YMoSe3 (space group R32), Sb_Se by an ML model of the study of a defect (r²SCAN, against HSE06's band edges) (remark: further charges may be stable) → mid-gap defect formation energy in the most favourable chemical-potential limit 1.3 eV
SrSe (strontium selenide) (space group Fm-3m), La_Sr, in the growth environment that most promotes this defect by ML-r²SCAN+rVV10 with HSE06 band edges (remark: further charges may be stable) → defect formation energy with EF halfway between the VBM and CBM -0.9 eV
Mg2VO3 (space group I4/mmm), O_i, in the growth environment that most promotes this defect by ML-r²SCAN with HSE06 band edges (remark: further charges may be stable) → defect formation energy with EF halfway between the VBM and CBM 3.3 eV
MgSe (space group Fm-3m), K on Mg's site by an ML model of the study of a defect (r²SCAN, against HSE06's band edges, with one trapped carrier's self-interaction removed) (remark: further charges may be stable) → mid-gap defect formation energy in the most favourable chemical-potential limit 0.9 eV
Cs2SiAs2 (space group Ibam), interstitial H by an ML model of the study of a defect (r²SCAN, against HSE06's band edges) (remark: further charges may be stable) → mid-gap defect formation energy in the most favourable chemical-potential limit 1.4 eV
Sr3Sb4 (space group Fdd2), Vac_Sr, in the growth environment that most promotes this defect by ML-r²SCAN+rVV10 with HSE06 band edges (remark: further charges may be stable) → defect formation energy with EF halfway between the VBM and CBM 1.8 eV
Na3SbO3 (space group I-43m), N_O, in the growth environment that most promotes this defect by ML-r²SCAN with HSE06 band edges (remark: further charges may be stable) → defect formation energy with EF halfway between the VBM and CBM 2.6 eV
SiSe2 (silicon diselenide) (space group Ibam), F_Se by an ML model of the study of a defect (r²SCAN+rVV10, against HSE06's band edges, with one trapped carrier's self-interaction removed) (remark: further charges may be stable) → mid-gap defect formation energy in the most favourable chemical-potential limit 1.7 eV
Sc11Nb3O24 (space group P1), Sr_Sc by an ML model of the study of a defect (r²SCAN, against HSE06's band edges, with one trapped carrier's self-interaction removed) (remark: further charges may be stable) → mid-gap defect formation energy in the most favourable chemical-potential limit 1.4 eV
AmSiO4 (space group I4_1/amd), Vac_O, in the growth environment that most promotes this defect by ML-r²SCAN with HSE06 band edges (remark: further charges may be stable) → defect formation energy with EF halfway between the VBM and CBM 0.9 eV
Cu2HgSiTe3S (space group Cm), F_S, in the growth environment that most promotes this defect by ML-r²SCAN+rVV10 with HSE06 band edges (remark: further charges may be stable) → defect formation energy with EF halfway between the VBM and CBM 1.4 eV
Hf3GeO8 (space group I-42m), H_i by an ML model of the study of a defect (r²SCAN, against HSE06's band edges) (remark: further charges may be stable) → mid-gap defect formation energy in the most favourable chemical-potential limit 1.5 eV